Compound & Space group & Theory & Result \\
\hline
KY$_3$SiS$_7$ & P6$_3$, #173 & ML-hybrid DFT (HSE06) & electronic dielectric constant 5.60 \\
BiSbCl$_6$ & Ia$\bar{3}$d, #230 & ML-DFT (r2SCAN) & ε$_∞$ (r2SCAN) 4.07 \\
potassium aluminium tungstate & R$\bar{3}$m, #166 & ML-DFT (r2SCAN) & ε$_∞$ (r2SCAN) 2.76 \\
zinc metatitanate & Imma, #74 & ML-hybrid DFT (HSE06) & electronic dielectric constant 4.81 \\